ML estimates (not simulated directly).

B2 RbF by ML-r2SCAN with spin–orbit coupling => band gap Eg including spin-orbit coupling (r2SCAN) 7.1 eV
LiIn2GaS5 [P4/mbm] by ML-r2SCAN with spin–orbit coupling => band gap Eg including spin-orbit coupling (r2SCAN) 1.7 eV
Na2LiYBr6 [Fm-3m] by ML-r2SCAN with spin–orbit coupling => band gap Eg including spin-orbit coupling (r2SCAN) 4.5 eV
Ba5Sr10Te12S3 [I4/mmm] by ML-r2SCAN with spin–orbit coupling => band gap Eg including spin-orbit coupling (r2SCAN) 1.5 eV
C18H48Ga4Pt [R3] by ML-r2SCAN with spin–orbit coupling => band gap Eg including spin-orbit coupling (r2SCAN) 3.8 eV
Ge14H18O4 [P21] by ML-r2SCAN with spin–orbit coupling => band gap Eg including spin-orbit coupling (r2SCAN) 2.3 eV
Ba2CaSbN [P21/m] by ML-r2SCAN with spin–orbit coupling => band gap Eg including spin-orbit coupling (r2SCAN) 0.8 eV
Rb2CaI2Cl2 [I4/mmm] by ML-r2SCAN with spin–orbit coupling => band gap Eg including spin-orbit coupling (r2SCAN) 4.6 eV
K2H2S [P-1] by ML-r2SCAN with spin–orbit coupling => band gap Eg including spin-orbit coupling (r2SCAN) 4.0 eV
K2Si2Se5 [Pna21] by ML-r2SCAN with spin–orbit coupling => band gap Eg including spin-orbit coupling (r2SCAN) 2.8 eV
C11H10AuCl4Li [P-1] by ML-r2SCAN with spin–orbit coupling => band gap Eg including spin-orbit coupling (r2SCAN) 1.6 eV
NaCa2IO6 [Fm-3m] by ML-r2SCAN with spin–orbit coupling => band gap Eg including spin-orbit coupling (r2SCAN) 3.4 eV
BaLaCaNbO6 [P1] by ML-r2SCAN with spin–orbit coupling => band gap Eg including spin-orbit coupling (r2SCAN) 3.9 eV
C16F24Cl4N2Pd [C2] by ML-r2SCAN with spin–orbit coupling => band gap Eg including spin-orbit coupling (r2SCAN) 2.6 eV
CsSrP [P4/nmm] by ML-r2SCAN with spin–orbit coupling => band gap Eg including spin-orbit coupling (r2SCAN) 1.8 eV
BaAu2O4 [I41/amd] by ML-r2SCAN with spin–orbit coupling => band gap Eg including spin-orbit coupling (r2SCAN) 1.7 eV